Compound  Functional  Grain boundary segregation free energy [eV]
gold containing dissolved oxygen at 450 kelvin  ML-r2SCAN  -0.41
mercury in hexagonal close-packed cobalt at 900 K  ML-r2SCAN  -0.62
copper containing dissolved manganese at 800 kelvin  ML-r2SCAN  -0.23
thallium in hexagonal close-packed cobalt at 750 K  ML-r2SCAN  -0.82
Pb in Ir at 650 K  ML-r2SCAN  -1.30
gold containing dissolved nitrogen at 600 kelvin  ML-r2SCAN  -0.33
Se in Al at 400 K  ML-r2SCAN  -0.94
silicon in hexagonal close-packed cobalt at 700 K  ML-r2SCAN  -0.25
nickel containing dissolved iodine at 900 kelvin  ML-r2SCAN  -1.30
silver containing dissolved selenium at 600 kelvin  ML-r2SCAN  -0.32
aluminum containing dissolved tungsten at 700 kelvin  ML-r2SCAN  -0.35
palladium containing dissolved calcium at 450 kelvin  ML-r2SCAN  -0.63
platinum containing dissolved iridium at 900 kelvin  ML-r2SCAN  0.05
aluminum containing dissolved vanadium at 800 kelvin  ML-r2SCAN  -0.22
molybdenum containing dissolved calcium at 450 kelvin  ML-r2SCAN  -1.52
tungsten containing dissolved rhenium at 500 kelvin  ML-r2SCAN  -0.59